Learned estimates of DFT results for possibly hypothetical materials (not simulated directly):

MgCo2V2O8 (No. 6) / ML-r2SCAN+U / vibrational free energy (1000 K) -194 meV/atom
K3Cr2H9 (No. 194) / ML-HSE06 / predicted least direct gap 4.70 eV
Bi3Rh7Ga2 (No. 166) / ML-r²SCAN / width of hyperbolic range 0.000 eV
Po3Ge3P14N24 (No. 146) / ML-r2SCAN + spin-orbit coupling / valence spin splitting 5.73 meV
La2Co4Ge3P (P4mm) / ML-r²SCAN / absorption of a small sphere in water (400 to 700 nm) 16.0 μm²/μm³
Bi5P5Se3S2(01-12) (No. 158) / ML-r2SCAN+rVV10 / predicted gap at face 0.48 eV
Ba3Al2N4 (No. 12) / ML-r²SCAN / hole polaron mass 2.45 m_e
Hf14CoRe3Os7W7 (No. 225) / ML-r²SCAN / sunlight absorbed by an opaque piece 42.2 %